Estimates, from a fitted model

# ML-estimated Debye temperature [kelvins]; ML-estimated fusion temperature [K]; ML-estimated highest zone-centre phonon frequency [wavenumbers]
V0.12Nb0.88 is 270, 2318, 239
Ga2SiSe5 is 238, 1163, 462
YNiN2 (yttrium nickel nitride) (Cm) is 468, 1738, 750
Sr-In-Bi compound Sr5In4Bi5 is 147, 1052, 154
Ca-In-Cu-Au compound Ca4In3Cu0.6Au9.4 is 174, 1139, 207
ZrGeFe2 is 465, 1822, 260
Ni9Mn3Si5 (nickel manganese silicide) is 411, 1400, 392
ErAl3Si3 (erbium aluminum silicide) is 423, 1233, 426
Nd2Si5Ni3 is 455, 1708, 400
Mn-Ru compound Mn0.73Ru0.27 is 408, 1578, 270
LiH2LuMnO2 is 419, 1346, 1417
HoZrTiVTa is 207, 1562, 264
silver tetrabromomercurate(II) is 92.3, 545, 172
Ti3Al0.55Ga0.45 (P63/mmc) is 466, 1745, 329
Ge0.6Si0.4C (F-43m) is 833, 2208, 862
Au0.14Pd0.86Te2 (gold palladium telluride) is 207, 987, 185